# Predictions of a model fitted to DFT for known or invented materials

Task: estimate the ML-r²SCAN with HSE06's shift result for amorphous Mg27.2Bi12.9Ge4.5O55.5 (remark: a learned potential made the glass; this method failed a lab check).
Answer: n (λ = 633 nm) 2.004

Task: estimate the ML-r²SCAN with HSE06's shift result for amorphous Zr18.7Hf12.3Ge2.3O66.7 (remark: a learned potential made the glass; this method failed a lab check).
Answer: n (λ = 633 nm) 2.132

Q: What does ML-r²SCAN with HSE06's shift give for amorphous SiCN:H (15 at.% Si, 28 at.% C, 17 at.% N and 40 at.% H, mass density 2.795 g cm⁻³) (remark: a learned potential made the glass; this method failed a lab check)?
A: The n (λ = 633 nm) is 2.201.

Task: estimate the ML-r²SCAN with HSE06's shift result for amorphous carbon-nitrogen-tellurium (8 at.% C, 16 at.% N and 76 at.% Te, mass density 2.200 g cm⁻³) (remark: a learned potential made the glass; this method failed a lab check).
Answer: n (λ = 633 nm) 2.74

Q: What does ML-r²SCAN with HSE06's shift give for amorphous Si22.6Ge6.2B5.5O65.8 (remark: a learned potential made the glass; this method failed a lab check)?
A: The n (λ = 633 nm) is 1.488.

Q: What does ML-r²SCAN with HSE06's shift give for amorphous Si57B25Ge18 oxide (remark: a learned potential made the glass; this method failed a lab check)?
A: The n (λ = 633 nm) is 1.488.

Q: What does ML-r²SCAN with HSE06's shift give for amorphous Hf33B27Y22Si18 oxynitride with 33% N (remark: a learned potential made the glass; this method failed a lab check)?
A: The n (λ = 633 nm) is 2.033.

Q: What does ML-r²SCAN with HSE06's shift give for amorphous Nb53Ta24Hf15Ge8 oxide (remark: a learned potential made the glass; this method failed a lab check)?
A: The n (λ = 633 nm) is 2.083.

Q: What does ML-r²SCAN with HSE06's shift give for amorphous In61Ge15Hf14Sn10 oxide (remark: a learned potential made the glass; this method failed a lab check)?
A: The n (λ = 633 nm) is 2.044.

Q: What does ML-r²SCAN with HSE06's shift give for amorphous Zr16.2Zn13.2Si8.3O62.3 (remark: a learned potential made the glass; this method failed a lab check)?
A: The n (λ = 633 nm) is 1.961.

Task: estimate the ML-r²SCAN with HSE06's shift result for amorphous La71Ta29 oxide (remark: a learned potential made the glass; this method failed a lab check).
Answer: n (λ = 633 nm) 2.074

Q: What does ML-r²SCAN with HSE06's shift give for amorphous Hf19Al8.1Si6.3Sr1.8O64.7 (remark: a learned potential made the glass; this method failed a lab check)?
A: The n (λ = 633 nm) is 1.880.

Q: What does ML-r²SCAN with HSE06's shift give for amorphous Hf17.2In15.1Sn3.6O64.2 (remark: a learned potential made the glass; this method failed a lab check)?
A: The n (λ = 633 nm) is 2.070.

Task: estimate the ML-r²SCAN with HSE06's shift result for amorphous La59Al41 oxide (remark: a learned potential made the glass; this method failed a lab check).
Answer: n (λ = 633 nm) 1.927

Q: What does ML-r²SCAN with HSE06's shift give for amorphous Sn24.5W4.6Zn4O66.9 (remark: a learned potential made the glass; this method failed a lab check)?
A: The n (λ = 633 nm) is 2.062.

Q: What does ML-r²SCAN with HSE06's shift give for amorphous In79Ga16Ge5 oxide (remark: a learned potential made the glass; this method failed a lab check)?
A: The n (λ = 633 nm) is 2.092.

Q: What does ML-r²SCAN with HSE06's shift give for amorphous La30.5Mg11.9O57.6 (remark: a learned potential made the glass; this method failed a lab check)?
A: The n (λ = 633 nm) is 2.029.

Task: estimate the ML-r²SCAN with HSE06's shift result for amorphous Ti17.5La11.5Ba6Zr2.2O62.8 (remark: a learned potential made the glass; this method failed a lab check).
Answer: n (λ = 633 nm) 2.091

Q: What does ML-r²SCAN with HSE06's shift give for amorphous Si18.2Al18.2O63.6 (remark: a learned potential made the glass; this method failed a lab check)?
A: The n (λ = 633 nm) is 1.552.

Task: estimate the ML-r²SCAN with HSE06's shift result for amorphous Si18.7Hf7.7Ge7O66.7 (remark: a learned potential made the glass; this method failed a lab check).
Answer: n (λ = 633 nm) 1.623

Task: estimate the ML-r²SCAN with HSE06's shift result for amorphous Nb12.2Zn11.8Al11.4P1.5O63.1 (remark: a learned potential made the glass; this method failed a lab check).
Answer: n (λ = 633 nm) 1.956

Q: What does ML-r²SCAN with HSE06's shift give for amorphous Ge21.8Zn5.3Zr4.9Si3.2O64.9 (remark: a learned potential made the glass; this method failed a lab check)?
A: The n (λ = 633 nm) is 1.773.

Task: estimate the ML-r²SCAN with HSE06's shift result for amorphous Ta13.5B10.1Nb7.9O68.6 (remark: a learned potential made the glass; this method failed a lab check).
Answer: n (λ = 633 nm) 1.969

Task: estimate the ML-r²SCAN with HSE06's shift result for amorphous Zr26.8B10.9O46.7N15.6 (remark: a learned potential made the glass; this method failed a lab check).
Answer: n (λ = 633 nm) 2.243

Task: estimate the ML-r²SCAN with HSE06's shift result for amorphous Ti20.9Sc12.8Hf1.8O64.5 (remark: a learned potential made the glass; this method failed a lab check).
Answer: n (λ = 633 nm) 2.298

Q: What does ML-r²SCAN with HSE06's shift give for amorphous In20Hf7.7Al5.8Ga5O61.5 (remark: a learned potential made the glass; this method failed a lab check)?
A: The n (λ = 633 nm) is 2.003.

Task: estimate the ML-r²SCAN with HSE06's shift result for amorphous Ti97N3 oxynitride with 89% N (remark: a learned potential made the glass; this method failed a lab check).
Answer: n (λ = 633 nm) 2.75

Q: What does ML-r²SCAN with HSE06's shift give for amorphous Y20.6Nb9.8Mg7.1O62.5 (remark: a learned potential made the glass; this method failed a lab check)?
A: The n (λ = 633 nm) is 2.039.

Task: estimate the ML-r²SCAN with HSE06's shift result for amorphous Si25La7.5Zr7.1O30.2N30.2 (remark: a learned potential made the glass; this method failed a lab check).
Answer: n (λ = 633 nm) 2.052

Task: estimate the ML-r²SCAN with HSE06's shift result for amorphous Al19.3Y17.4Si2.8O60.6 (remark: a learned potential made the glass; this method failed a lab check).
Answer: n (λ = 633 nm) 1.806

Q: What does ML-r²SCAN with HSE06's shift give for amorphous Hf16.6La11.5Y11.5O45.9N14.5 (remark: a learned potential made the glass; this method failed a lab check)?
A: The n (λ = 633 nm) is 2.212.

Q: What does ML-r²SCAN with HSE06's shift give for amorphous B30.6Al13.1O37.7N18.6 (remark: a learned potential made the glass; this method failed a lab check)?
A: The n (λ = 633 nm) is 1.678.